Machine-learning estimates, not calculations

baddeleyite-type HfO2, aluminum at a hafnium site next to beryllium on the hafnium site
functional: ML-estimated HSE06
defect-pair binding energy for Al_Hf(-1) + Be_Hf(-2) → Al_Hf–Be_Hf(-3): -0.03 eV

silicon, 1NN complex of Ag substituting for Si with an extra Li atom between lattice sites
functional: surrogate HSE06
binding energy (positive if they attract) (Ag_Si(-2) + Li_i(+1) + e⁻ → Ag_Si–Li_i(-2)): 1.22 eV

α-quartz SiO2, copper replacing a silicon atom paired with zinc on the silicon site
functional: ML-predicted HSE06
complex binding energy for total charge +1: 1.62 eV

HfZrO4 (Pc), P on Hf's site next to Sr on Hf's site, an ordered alloy
functional: ML-predicted HSE06
binding energy with pair and constituents neutral: 4.16 eV